Estimated by a model fitted to DFT

crystal	theory	remark	result
CuAl2(101) (I4/mcm)/LaSn3(110) (Pm-3m) stack	ML-predicted r2SCAN+rVV10	-	ideal work of separation (W_sep) 1.55 J/m^2
YIr2(110) (Fd-3m)/LaCu2(10-11) (P6/mmm) stack	ML-predicted r2SCAN+rVV10	-	ideal work of separation (W_sep) 3.28 J/m^2
GaSb(111)A (F-43m)/RbSmSe2(0001) (R-3m) stack	ML-predicted r2SCAN+rVV10	-	ideal work of separation (W_sep) 0.3 J/m^2
Cr2AlC(10-10) (P6_3/mmc)/Th3P4(110) (I-43d) stack	ML-predicted r2SCAN+rVV10	this method failed a lab check: work of separation	ideal work of separation (W_sep) 1.75 J/m^2
Ag2ZnSiO4(010) (Pc)/Ge2Sb2Te5(0001) (P-3m1) stack	ML-predicted r2SCAN+rVV10	-	ideal work of separation (W_sep) 0.49 J/m^2
WP2(021) (Cmc2_1)/MgSiN2(100) (Pna2_1) stack	ML-predicted r2SCAN+rVV10	this method failed a lab check: work of separation	ideal work of separation (W_sep) 1.53 J/m^2
MoTe2(0001) (P6_3/mmc)/Tl2PtCl6(111) (Fm-3m) stack	ML-predicted r2SCAN+rVV10	-	ideal work of separation (W_sep) 0.36 J/m^2
NaBr(100) (Fm-3m)/Ag3PS4(100) (Pmn2_1) stack	ML-predicted r2SCAN+rVV10	-	ideal work of separation (W_sep) 0.28 J/m^2
I41/amd ZrSiO4(110) on R3c LiNbO3(11-20)	ML-predicted r2SCAN+rVV10	-	ideal work of separation (W_sep) 1.45 J/m^2
V3Sb(110) (Pm-3n)/Cu3TaTe4(110) (P-43m) stack	ML-predicted r2SCAN+rVV10	this method failed a lab check: work of separation	ideal work of separation (W_sep) 2.79 J/m^2
Pd5B2(100) (C2/c)/Hf(10-11) (P6_3/mmc) stack	ML-predicted r2SCAN+rVV10	-	ideal work of separation (W_sep) 4.27 J/m^2
Hf2Ge(101) (I4/mcm)/TiB2(0001) (P6/mmm) stack	ML-predicted r2SCAN+rVV10	-	ideal work of separation (W_sep) 4.46 J/m^2
CuI(110) (F-43m)/YCuS2(100) (Pnma) stack	ML-predicted r2SCAN+rVV10	-	ideal work of separation (W_sep) 0.31 J/m^2
Pm-3m ScPt3(100) on P63/mmc WS2(0001)	ML-predicted r2SCAN+rVV10	this method failed a lab check: work of separation	ideal work of separation (W_sep) 1.33 J/m^2
Cu2SiSe3(010) (Cc)/In6S7(101) (P2_1/m) stack	ML-predicted r2SCAN+rVV10	-	ideal work of separation (W_sep) 0.44 J/m^2
Ta2AlC(0001) (P6_3/mmc)/RbDyO2(10-11) (R-3m) stack	ML-predicted r2SCAN+rVV10	this method failed a lab check: work of separation	ideal work of separation (W_sep) 0.7 J/m^2
C2/m NbTe2(20-1) on Pnma BaBr2(100)	ML-predicted r2SCAN+rVV10	this method failed a lab check: work of separation	ideal work of separation (W_sep) 0.25 J/m^2
Ir3Si(101) (I4/mcm)/YbIn(111) (Pm-3m) stack	ML-predicted r2SCAN+rVV10	-	ideal work of separation (W_sep) 3.36 J/m^2
Mn2Au(001) (I4/mmm)/BP(110) (F-43m) stack	ML-predicted r2SCAN+rVV10	this method failed a lab check: work of separation	ideal work of separation (W_sep) 2.63 J/m^2
Al3Sc(111)/YTaO4(010) (M′-fergusonite structure)	ML-predicted r2SCAN+rVV10	this method failed a lab check: a work of adhesion's change between two substrates	separation work 0.97 J/m^2
I4/mmm In(001) on Fm-3m HoTe(100)	ML-predicted r2SCAN+rVV10	-	ideal work of separation (W_sep) 1 J/m^2
BaAg5(0001) (P6/mmm)/Ir(111) (Fm-3m) stack	ML-predicted r2SCAN+rVV10	-	ideal work of separation (W_sep) 2.98 J/m^2
Cmcm YGe(001) on P63/mmc SrAgP(10-10)	ML-predicted r2SCAN+rVV10	this method failed a lab check: work of separation	ideal work of separation (W_sep) 1.15 J/m^2
BaSnO3(110) (Pm-3m)/Th2N2Te(103) (I4/mmm) stack	ML-predicted r2SCAN+rVV10	-	ideal work of separation (W_sep) 1.71 J/m^2